Surrogate-model predictions

When orthorhombic LaAsTe(101) covered by hexagonal Be(10-10) is calculated with ML-predicted r2SCAN+rVV10 (remark: this method failed a lab check: work of separation), the work of interfacial separation is 0.96 J/m2.
We ran ML-predicted r2SCAN+rVV10 on tetragonal Ta<sub>5</sub>Si<sub>3</sub>(110) covered by rhombohedral Zr<sub>3</sub>O(0001) and found that its work of interfacial separation is 4.11 J/m2.
When cubic TbHg(100) covered by orthorhombic ScSi(111) is calculated with ML-predicted r2SCAN+rVV10, the work of interfacial separation is 2.37 J/m2.
When P4/mmm TaRu(111) on P-4m2 InGaAs2(001) [zincblende (100)] is calculated with ML-predicted r2SCAN+rVV10 (remark: this method failed a lab check: work of separation), the work of interfacial separation is 2.96 J/m2.
We ran ML-predicted r2SCAN+rVV10 on t-ZrO<sub>2</sub>(001) covered by tetragonal FePd(001) (remark: this method failed a lab check: work of separation) and found that its work of interfacial separation is 2.17 J/m2.
When cubic Ir(111) covered by cubic FeNi<sub>3</sub>(111) is calculated with ML-predicted r2SCAN+rVV10, the work of interfacial separation is 4.92 J/m2.
When high-temperature BaSiO<sub>3</sub>(001) covered by cubic HfN(100) is calculated with ML-predicted r2SCAN+rVV10 (remark: this method failed a lab check: work of separation), the work of interfacial separation is 1.08 J/m2.
When trigonal Ag<sub>2</sub>BaS<sub>2</sub>(10-11) covered by tetragonal TlInTe<sub>2</sub>(110) is calculated with ML-predicted r2SCAN+rVV10, the work of interfacial separation is 0.47 J/m2.
We ran ML-predicted r2SCAN+rVV10 on monoclinic Sr<sub>2</sub>Ru<sub>3</sub>O<sub>10</sub>(10-1) covered by fcc Cu(100) and found that its work of interfacial separation is 2.23 J/m2.
We ran ML-predicted r2SCAN+rVV10 on I4/mcm Hf2Si(101) on Pmmn CuTe(001) and found that its work of interfacial separation is 1.51 J/m2.
When scheelite-type CaZnF<sub>4</sub>(001) covered by hexagonal Hf(0001) is calculated with ML-predicted r2SCAN+rVV10 (remark: this method failed a lab check: work of separation), the work of interfacial separation is 2.6 J/m2.
When Fm-3m BaO(100) on R-3m Ca2PI(10-14) is calculated with ML-predicted r2SCAN+rVV10, the work of interfacial separation is 0.59 J/m2.
We ran ML-predicted r2SCAN+rVV10 on cubic PbTiO<sub>3</sub>(110) covered by ReO3-type ScF<sub>3</sub>(110) and found that its work of interfacial separation is 2.04 J/m2.
When C-type Lu<sub>2</sub>O<sub>3</sub>(100) covered by tetragonal NbP(001) is calculated with ML-predicted r2SCAN+rVV10 (remark: this method failed a lab check: work of separation), the work of interfacial separation is 1.54 J/m2.
We ran ML-predicted r2SCAN+rVV10 on orthorhombic CdP<sub>2</sub>(100) covered by hexagonal WC(11-20) (remark: this method failed a lab check: work of separation) and found that its work of interfacial separation is 2.2 J/m2.
When monoclinic TiO(001) covered by rhombohedral Pd<sub>20</sub>Te<sub>7</sub>(11-20) is calculated with ML-predicted r2SCAN+rVV10, the work of interfacial separation is 2.43 J/m2.